Rough figures, taken from calculations and perturbed at random

[approximate HSE06] 2H-WS2 in P63/mmc, N on S's site next to a vacancy of W (remark: N_S–v_W(-3) may not be converged): transition level above valence band (-2/-3) = 0.93 eV
[approximate HSE06] β-Ga2O3 in C2/m, In on Ga's site next to Zn on Ga's site: binding energy (positive if they attract) (Fermi level at mid-gap) = 0.34 eV